Estimates, from a fitted model

For each compound: ML-estimated Debye temperature [K]; ML-estimated thermal conductivity [W/(cm K)]; ML-estimated formation enthalpy [eV/atom]; ML-estimated highest zone-centre phonon frequency [cm^-1]; ML-estimated average volume per atom [Å³]
AgAsBr4: 130, 0.00328, -0.45, 245, 29.4
Ta0.96Hf0.04: 260, 0.389, -0.03, 194, 18.30
ordered Ca0.3Sr0.7 (Pnma, #62): 160, 0.315, -0.03, 134, 51.7
Pt0.19Cr0.81: 420, 0.087, -0.06, 287, 12.96
Ge18Mg3W2: 340, 0.053, -0.04, 292, 18.54
HfV2Cr2H2O9: 530, 0.0383, -2.46, 1436, 9.74
lutetium hafnate (Fd-3m, #227): 440, 0.0177, -3.80, 808, 12.71
La0.9Dy0.1Si3Ir: 380, 0.174, -0.84, 429, 17.99